Properties predicted by machine learning for possibly hypothetical materials.

Formula; Space group; Functional; Hole mass [m_e]
HfSn2F8; #12; ML-r2SCAN; 2.3
BaAgPO4; Pnma; ML-r2SCAN; 2.8
BaAsP; #9; ML-r2SCAN; 0.9
Sn2Al2Ca5N8; #60; ML-r2SCAN; 1.6
InRb2AgF6; #97; ML-r2SCAN; 4
CuAgLaGeS4; #5; ML-r2SCAN+rVV10; 0.8
FrPbF3; R3c; ML-r2SCAN; 0.7
Th2CdBi6S14; #143; ML-r2SCAN; 1.5
CsLiBrCl; I-42m; ML-r2SCAN+rVV10; 2.8
K2MnCr3I6Cl6; P-1; ML-r2SCAN+U+rVV10; 2.4
MnRaO3; #194; ML-r2SCAN; 3
Bi3YS6; #11; ML-r2SCAN+rVV10; 1.2
OsPbTl2O6; #91; ML-r2SCAN; 1.4
Gd2ZnPdO6; R-3; ML-r2SCAN; 1.8
CdFr2Cl3F; #71; ML-r2SCAN+rVV10; 2.0
Li3AcY4S3O6; C2/m; ML-r2SCAN; 1.4